Approximate values from a learned model (not first-principles results)

[ML-r2SCAN] NaGd2OsO6 [Fdd2] (remark: without LO-TO splitting): ω_max(Γ) = 747 1/cm
[ML-r2SCAN] FPtAl2 [Cmcm] (remark: without LO-TO splitting): ω_max(Γ) = 484 1/cm
[ML-r2SCAN] LiUO3Cl [Imma] (remark: without LO-TO splitting): ω_max(Γ) = 825 1/cm
[ML-r2SCAN] MnB [I41/amd] (remark: without LO-TO splitting): ω_max(Γ) = 755 1/cm
[ML-r2SCAN] LiYP4O12 [C2/c] (remark: without LO-TO splitting): ω_max(Γ) = 1327 1/cm
[ML-r2SCAN+rVV10] Hg3Mo8Se16 [R-3m] (remark: without LO-TO splitting): ω_max(Γ) = 344 1/cm
[ML-r2SCAN+rVV10] Cr2Hg2SeS [P213] (remark: without LO-TO splitting): ω_max(Γ) = 321 1/cm
[ML-r2SCAN+rVV10] ThS2 [Fdd2] (remark: without LO-TO splitting): ω_max(Γ) = 337 1/cm
[ML-r2SCAN+U] Mg3W2O8(SeO3) [P-1] (remark: without LO-TO splitting): ω_max(Γ) = 987 1/cm
[ML-r2SCAN+rVV10] SrZr2BiAs2Pt3 [Pmm2] (remark: without LO-TO splitting): ω_max(Γ) = 230 1/cm
[ML-r2SCAN+rVV10] Ba4CuAsS3 [P63/mmc] (remark: without LO-TO splitting): ω_max(Γ) = 254 1/cm
[ML-r2SCAN] LaMg2FeN4 [R-3m] (remark: without LO-TO splitting): ω_max(Γ) = 749 1/cm
[ML-r2SCAN+rVV10] CsCoSbSe3 [Cmcm] (remark: without LO-TO splitting): ω_max(Γ) = 248 1/cm
[ML-r2SCAN] Be2ThGeN4 [I-42m] (remark: without LO-TO splitting): ω_max(Γ) = 785 1/cm
[ML-r2SCAN+rVV10] Ag2NiSiSe4 [I-4] (remark: without LO-TO splitting): ω_max(Γ) = 408 1/cm
[ML-r2SCAN+U] BiCrRhO6 [P42nm] (remark: without LO-TO splitting): ω_max(Γ) = 695 1/cm
[ML-r2SCAN] Ni6SnO8 [Fm-3m] (remark: without LO-TO splitting): ω_max(Γ) = 595 1/cm
[ML-r2SCAN+rVV10] Fe2NiBi2Mo2S12 [P-3m1] (remark: without LO-TO splitting): ω_max(Γ) = 434 1/cm
[ML-B3LYP] Rb2MgNb4O12 [R-3] (remark: without LO-TO splitting): ω_max(Γ) = 873 1/cm
[ML-r2SCAN+rVV10] CsDySiS4 [P212121] (remark: without LO-TO splitting): ω_max(Γ) = 572 1/cm
[ML-r2SCAN] UFe2Ba2 [I4/mmm] (remark: without LO-TO splitting): ω_max(Γ) = 230 1/cm
[ML-r2SCAN] ScGaN2 [Pmc21] (remark: without LO-TO splitting): ω_max(Γ) = 685 1/cm
[ML-r2SCAN] Lu2SiO4(HfN2) [P21/c] (remark: without LO-TO splitting): ω_max(Γ) = 982 1/cm
[ML-r2SCAN] Sr2GaKO6 [C2/m] (remark: without LO-TO splitting): ω_max(Γ) = 900 1/cm
[ML-r2SCAN] Zr2BeRhSb2 [I-42d] (remark: without LO-TO splitting): ω_max(Γ) = 428 1/cm
[ML-r2SCAN] Ag2Cr2GeS6 [C2/m] (remark: without LO-TO splitting): ω_max(Γ) = 395 1/cm
[ML-r2SCAN0] CdLa2O4 [Fd-3m] (remark: without LO-TO splitting): ω_max(Γ) = 539 1/cm
[ML-r2SCAN] SrZr4N6 [Cmcm] (remark: without LO-TO splitting): ω_max(Γ) = 768 1/cm
[ML-r2SCAN+rVV10] BaLa2Te4 [I-42d] (remark: without LO-TO splitting): ω_max(Γ) = 135 1/cm
[ML-r2SCAN] InErCuSe3 [Cc] (remark: without LO-TO splitting): ω_max(Γ) = 210 1/cm
[ML-r2SCAN] Na2Ca3Cu3Ag2Se3F7 [P4/nmm] (remark: without LO-TO splitting): ω_max(Γ) = 402 1/cm
[ML-r2SCAN] ErCu2Si2 [I4/mmm] (remark: without LO-TO splitting): ω_max(Γ) = 468 1/cm